Neural-network predictions:

[ML-r²SCAN] Ga3Co/a-HfO2 interface (remark: a learned potential made the glass; this method failed a lab check): eWF = 3.83 eV
[ML-r2SCAN+rVV10 with HSE06 band edges] Pd5B2(100) (C2/c) contact on BaMg2Bi2(0001) (P-3m1) (remark: this method failed a lab check): electron barrier height = 0.56 eV
[ML-DD-RSH-CAM] tetragonal AlInCu2Se4 [I-42m, no. 121], missing In atom (remark: further charges may be stable): (-/0) level relative to the valence band maximum = 0.63 eV
[ML-r2SCAN+rVV10 and HSE06] Cs2InBr3F2 [P4/mmm]: ion-clamped dielectric constant = 2.75
[ML-r²SCAN] rhombohedral CdSr2Ba3B6O20 [R-3, no. 148]: me* = 4.0 m₀
[ML-r2SCAN+rVV10] orthorhombic RaH4Se3 [Pmc2_1, no. 26]: hole effective mass mh* = 2.03 m₀
[ML-r²SCAN] MgZnSe2 [Pna21], (210) surface: VBM depth below vacuum = 6.28 eV
[ML-r²SCAN] WCu/a-Al2O3 interface, with 7 interfacial O atoms per nm² (remark: a learned potential made the glass; this method failed a lab check): eWF = 5.19 eV
[ML-r2SCAN+rVV10] TlAlP2 [P-4m2], (001) surface: E_surf = 0.86 J m-2
[ML-HSE06] monoclinic Ti3PbO8 [P2/m, no. 10]: estimated energy gap = 2.77 eV
[ML-r²SCAN] Zn4SeS3 [P-43m]: orientation-averaged linear expansion coefficient α(300 K) = 7.5 ppm/°C
[ML-r2SCAN+rVV10] AsPO4 [Pnma]: estimated energy gap = 5.39 eV
[ML-HSE06+SOC] Si0.96875Sn0.03125–Si0.3125Ge0.6875 heterointerface on a (001) Si0.25Ge0.75 substrate (remark: this method failed a lab check): conduction band lineup (Si0.3125Ge0.6875 measured from Si0.96875Sn0.03125) = 0.57 eV
[an ML model of a dielectric-dependent hybrid+SOC] NaSbO3–BaZr0.25Ti0.75O3 heterointerface on a (001) PrScO3 substrate (remark: this method failed a lab check): conduction band lineup (BaZr0.25Ti0.75O3 measured from NaSbO3) = 1.24 eV
[ML-r2SCAN+rVV10] rhombohedral InBi3Te6 [R3m, no. 160]: me* = 0.243 m₀
[ML-r2SCAN+rVV10] amorphous Hf51Mg27Ag22 oxide (remark: a learned potential made the glass): elastic modulus (E) = 122 GPa
[ML-r²SCAN] (HfO2)0.444(MgO)0.386(Al2O3)0.17 glass (remark: a learned potential made the glass): ε(0) = 13.6
[ML-HSE06] Fr6Po6Pd2Rh [Immm]: estimated energy gap = 0.59 eV
[ML-r²SCAN] monoclinic Ga2AuSr2 [C2/m, no. 12]: plasma energy = 2.87 eV
[ML-r²SCAN] La5Zn4 [C2/m]: ħω_p (r²SCAN) = 2.36 eV
[ML-r2SCAN with HSE06 band edges] YPt3/Cd2SeTe(001) Schottky contact (remark: this method failed a lab check): electron barrier height = -0.07 eV
[ML-r2SCAN+rVV10 with HSE06 band edges] P63mc CdS(10-10) on R-3m Sr3V2O8(0001): valence band lineup (CdS measured from Sr3V2O8) = 1.36 eV
[ML-HSE06 on a learned potential's paths] Ruddlesden–Popper Zr2Ba3O7, O vacancy diffusion, ion charge: -2, path: the easiest: migration barrier = 0.65 eV
[ML-r²SCAN] CrO(MnO4) [P4/n], (001) surface: sulfur adsorption energy calculated with the r²SCAN functional = 1.12 eV
[ML-r2SCAN+rVV10] single-layer MoSe2 supported on Bi(0001): unrelaxed separation energy per unit area = 0.29 J m-2
[ML-r²SCAN] MgRh/3C-SiC(110) Schottky contact: interfacial energy = 1.55 J m-2
[ML-r²SCAN] triclinic Ni2Be2GeSi [P-1, no. 2]: bulk modulus K = 148 GPa
[ML-HSE06] monoclinic monocalcium silicate(31-2) surface [C2/c, no. 15], from the bulk band edges: VBM depth below vacuum = 8.35 eV
[ML-r2SCAN+rVV10 with HSE06 band edges] SiGe(110) (F-43m)/SrZnO2(001) (Pnma) heterostructure: valence band lineup (SiGe measured from SrZnO2) = 3.30 eV
[ML-r2SCAN with hybrid band edges] a-Ba2In2O5–GaN interface (remark: a learned potential made the glass; this method failed a lab check): electron injection barrier = -0.13 eV
[ML-r2SCAN+rVV10] tetragonal HgLi2SiTe4 [I-4, no. 82], neutral missing Te atom, Te-rich: formation energy = 1.83 eV
[ML-r²SCAN] hexagonal zirconium [P6_3/mmc, no. 194], Hf at infinite dilution: enthalpy of solution from the pure element = 0.12 eV